Approximate values from a learned model for possibly hypothetical materials (not calculations).

Formula; Space group; System; Theory; Remark; Result
TlAgIrF6; C2; -; ML-HSE; -; estimated energy gap 1.84 eV
triclinic Cu3Ni3As2Pt3O14; P-1; -; ML-r²SCAN; -; bulk modulus B0 167 GPa
monoclinic P4H6CuO8; P2_1/c; -; ML-HSE; -; estimated energy gap 4.49 eV
DyPd2Si2; I4/mmm; -; ML-r²SCAN; -; formation enthalpy -0.98 eV atom⁻¹
CdIn3HgBi3Te4; Cm; -; ML-r²SCAN; -; unscreened plasma frequency ωp from the r²SCAN functional 1.33 eV
monoclinic MgSb2S4; C2/m; (001)-oriented surface; ML-r2SCAN+rVV10; -; surface energy 0.17 J/m^2
stack of two Nb2AgTe4 monolayers; -; -; ML-r2SCAN+rVV10; this method failed a lab check; ideal work of separation 0.449 J/m^2
WAl2B4; Immm; Al and W on each other's sites, charge: 0; ML-r²SCAN; -; E_f (close antisite pair) 1.72 eV
rhombohedral Zn16GeHf15O48; R3; (01-12)-oriented surface; ML-r²SCAN; -; surface energy 1.46 J/m^2
orthorhombic Ba2MgMoN4; Pmmn; -; ML-r²SCAN; -; electron effective mass 0.73 m0
orthorhombic CaWON2; Pna2_1; -; ML-r2SCANh; without LO-TO splitting; top zone-centre optical mode 1074 cm-1
largely disordered AlIr on a SiO2 substrate; -; -; ML-r²SCAN; "a learned potential made the glass; this method failed a lab check"; effective gate work function φm,eff 4.23 eV
monoclinic Eu4Zn7CoI24; C2/c; -; ML-r2SCAN+rVV10; -; formation enthalpy -1.03 eV atom⁻¹
triclinic Zr12Sn2TcSiO32; P1; (010)-oriented surface, from the bulk band edges; ML-r²SCAN; -; VBM depth below vacuum 6.36 eV
Nb3Sn/InGaAs2 (001) stack; -; -; ML-r²SCAN; -; interfacial energy 0.36 J/m^2
MgTi2Sc2N5; R-3m; -; ML-r²SCAN; -; shear modulus 180 GPa